Surrogate-model predictions

Within ML-HSE06, the complex formed by an arsenic atom occupying a silicon lattice site and a copper atom occupying a silicon lattice site in alpha-quartz SiO2 is found to have an Eb for (As(Si)–Cu(Si)) (q = 0) from As(Si) (q = +1) + Cu(Si) (q = -1) (isolated defects minus complex) of 1.63 eV.

Within surrogate HSE06, the complex formed by a magnesium atom occupying a gallium lattice site and the sodium interstitial in wurtzite GaN is found to have an Eb for (Mg(Ga)–Na(i)) (q = 0) from Mg(Ga) (q = -1) + Na(i) (q = +1) (isolated defects minus complex) of 0.61 eV.

The complex formed by a barium atom occupying a lanthanum lattice site and a tantalum atom occupying a lanthanum lattice site in hexagonal La2O3 (space group P-3m1) was studied in estimated HSE06, where its Eb for (Ba(La)–Ta(La)) (q = 0) from Ba(La) (q = -1) + Ta(La) (q = +1) (isolated defects minus complex) equals 0.38 eV.

The complex formed by the iron interstitial and the hydrogen interstitial in beta-Ga2O3 (space group C2/m) was studied in estimated HSE06, where its Eb for (Fe(i)–H(i)) (q = +2) from Fe(i) (q = +1) + H(i) (q = +1) (isolated defects minus complex) equals -0.33 eV.

The complex formed by a substitutional fluorine atom and the lithium interstitial in C (space group Fd-3m) was studied in ML-HSE06, where its Eb for EF at midgap (isolated defects minus complex) equals 3.35 eV.

The complex formed by a gallium atom occupying a zirconium lattice site and a molybdenum atom occupying a zirconium lattice site in monoclinic ZrO2 (space group P2_1/c) was studied in surrogate HSE06, where its Eb for (Ga(Zr)–Mo(Zr)) (q = -1) from Ga(Zr) (q = -1) + Mo(Zr) (q = 0) (isolated defects minus complex) equals 0.15 eV.

Within ML-predicted HSE06, the complex formed by a phosphorus atom occupying an oxygen lattice site and the carbon interstitial in hexagonal GeO2 is found to have an Eb for (P(O)–C(i)) (q = +1) from P(O) (q = 0) + C(i) (q = +1) (isolated defects minus complex) of 3.38 eV.

Within estimated HSE06, Al on Si's site next to Sr on Si's site in Si2N2O (space group Cmc21) is found to have an Eb for (Al(Si)–Sr(Si)) (q = -3) from Al(Si) (q = -1) + Sr(Si) (q = -2) (isolated defects minus complex) of -1.35 eV.

The complex formed by a strontium atom occupying an aluminum lattice site and a tantalum atom occupying an aluminum lattice site in 2H-AlN was studied in estimated HSE06, where its Eb for EF at midgap (isolated defects minus complex) equals 1.25 eV.

The complex formed by a substitutional titanium atom and the iron interstitial in diamond cubic Si was studied in ML-predicted HSE06, where its Eb for EF at midgap (isolated defects minus complex) equals 0.31 eV.

Al on Ga's site next to interstitial O in CuAu-I ordered InGaAs2 (space group P-4m2) (an ordered alloy) was studied in estimated HSE06, where its Eb for (Al(Ga)–O(i)) (q = 0) from Al(Ga) (q = 0) + O(i) (q = 0) (isolated defects minus complex) equals 0.3 eV.

Within ML-estimated HSE06, C on S's site next to Hf on Mo's site in 2H-MoS2 (space group P63/mmc) is found to have an Eb for EF at the CBM (isolated defects minus complex) of -0.71 eV.

Within surrogate HSE06, the complex formed by a tantalum atom occupying a tungsten lattice site and the carbon interstitial in 2H-WSe2 (space group P6_3/mmc) is found to have an Eb for (Ta(W)–C(i)) (q = +1) from Ta(W) (q = -1) + C(i) (q = +2) (isolated defects minus complex) of 1.17 eV.

Within estimated HSE06, the complex formed by a boron atom occupying a magnesium lattice site and a carbon atom occupying an oxygen lattice site in rock-salt MgO is found to have an Eb for (B(Mg)–C(O)) (q = 0) from B(Mg) (q = +1) + C(O) (q = -1) (isolated defects minus complex) of 2.62 eV.

The complex formed by an iron atom occupying a hafnium lattice site and a zirconium atom occupying a hafnium lattice site in monoclinic HfO2 (space group P2_1/c) was studied in ML-HSE06, where its Eb for (Fe(Hf)–Zr(Hf)) (q = +1) from Fe(Hf) (q = +1) + Zr(Hf) (q = 0) (isolated defects minus complex) equals 0 eV.

Within surrogate HSE06, the complex formed by a silver atom occupying a cadmium lattice site and an iron atom occupying a cadmium lattice site in zinc-blende CdTe (space group F-43m) is found to have an Eb for (Ag(Cd)–Fe(Cd)) (q = -1) from Ag(Cd) (q = -1) + Fe(Cd) (q = 0) (isolated defects minus complex) of 0.02 eV.

Within ML-HSE06, the complex formed by a phosphorus atom occupying a gallium lattice site and a selenium atom occupying an arsenic lattice site in zinc-blende GaAs is found to have an Eb for (P(Ga)–Se(As)) (q = +1) from P(Ga) (q = 0) + Se(As) (q = +1) (isolated defects minus complex) of 0.72 eV.

The complex formed by a lanthanum atom occupying a silicon lattice site and a tellurium atom occupying a nitrogen lattice site in beta-Si3N4 was studied in ML-predicted HSE06, where its Eb for (La(Si)–Te(N)) (q = +2) from La(Si) (q = +1) + Te(N) (q = +1) (isolated defects minus complex) equals 1.85 eV.

The complex formed by a tellurium atom occupying an oxygen lattice site and the lithium interstitial in cassiterite (SnO2) was studied in ML-HSE06, where its Eb for (Te(O)–Li(i)) (q = +7) from Te(O) (q = +6) + Li(i) (q = +1) (isolated defects minus complex) equals -1.28 eV.

Ag on Hf's site next to Ca on Zr's site in HfZrO4 (space group Pc) (an ordered alloy) was studied in surrogate HSE06, where its Eb for Fermi level at the host's own trapped hole's level (isolated defects minus complex) equals 0.73 eV.